## Hf0.65Si0.27Ba0.08O1.349N0.381 glass
ML-r2SCAN with HSE06's shift results
remark: a learned potential made the glass; this method failed a lab check
estimated Tauc band gap: 4.19 eV

## 1L-MoS2/Mo(111) interface
ML-r2SCAN+rVV10 results
unrelaxed W_sep: 2.12 J/m^2

## ZnPtF6 in R-3, Pt_Zn–Zn_Pt double antisite, charge: 0
ML-r2SCAN results
close anti-site pair energy: 2.65 eV

## 25B2O3–40TeO2–35CaO glass (mol%)
ML-r2SCAN+rVV10 results
remark: a learned potential made the glass
density: 3.87 g/cm^3

## NiCr2O4 in Pca2_1
ML-r2SCAN+U and HSE06 results
static ε_r: 10.4

## Mg2Cd2SSe3 in C2
ML-HSEsol results
static ε_r: 7.7

## PtSnSb (110) surface in P2/m
ML-RPBE results
E_ads(H) from RPBE: 0.02 eV

## GaGeS3 in P-31m
ML-r2SCAN and r2SCAN+rVV10 results
static ε_r: 14.1

## Hg2CdZnS4 in P-42m
ML-r2SCAN+rVV10 results
G: 17.8 GPa

## Gd2Zn2O5 (100) surface in Pnma
an ML model of the study of adsorption in HSE06 (starting from r2SCAN's structures) results
DFT-HSE06 adsorption energy of atomic chlorine: 0.14 eV

## Ge29S18Te31Se22 glass
ML-r2SCAN+rVV10 results
remark: a learned potential made the glass
density: 4.42 g/cm^3

## TmOI(001)/RuS2(100) heterointerface
ML-r2SCAN+rVV10 with HSE06 band edges results
remark: 4f levels left out
VBM of the film relative to the substrate: -1.05 eV

## 85.2Ta2O5–14.8PbO glass (mol%)
ML-r2SCAN results
remark: a learned potential made the glass
static relative permittivity: 19.7

## Sr2AgIn7 in P-4m2
ML-PBEsol results
bulk modulus: 45.4 GPa

## CuZnAlTe3 in Cm
ML-DD-RSH-CAM with spin-orbit coupling results
estimated band gap: 1.95 eV

## Ti3CoZn2 in P4/mmm
ML-r2SCAN results
ω_p: 2.54 eV